| compound | functional | remark | VBM of In0.3125Al0.6875As0.9375P0.0625 relative to In0.5625Al0.1875Ga0.25P [eV] |
|---|---|---|---|
| In0.3125Al0.6875As0.9375P0.0625/In0.5625Al0.1875Ga0.25P on Al0.625Ga0.375As(001) | ML-HSE06 + spin-orbit coupling | this method failed a lab check | 0.3 |